Estimates for ideal, clean interfaces

crystal & theory & remark & work of separation [J m-2] \\
\hline
orthorhombic SrRuO3(010)/tetragonal SnF4(001) & ML-predicted r²SCAN+rVV10 & this method failed a lab check: work of separation & 1.2 \\
monoclinic Ta2O5(100)/orthorhombic Ca3VN3(010) & ML-predicted r²SCAN+rVV10 & - & 1.8 \\
tetragonal Bi2O2Se(112)/rhombohedral AgScO2(0001) & ML-predicted r²SCAN+rVV10 & - & 1.5 \\
tetragonal CuAu(101)/orthorhombic MgGeN2(010) & ML-predicted r²SCAN+rVV10 & this method failed a lab check: work of separation & 1.5 \\
cubic BaTe(100)/trigonal Nd2O2S(0001) & ML-predicted r²SCAN+rVV10 & - & 0.5 \\
413 MAX phase AlTi4N3(0001)/rhombohedral CaSnF6(11-20) & ML-predicted r²SCAN+rVV10 & this method failed a lab check: work of separation & 3.1 \\
Fm-3m MgS(100) on C2/m Al2O3(100) & ML-predicted r²SCAN+rVV10 & - & 0.3 \\
hexagonal InN(0001)B/orthorhombic CaSO4(100) & ML-predicted r²SCAN+rVV10 & - & 0.9 \\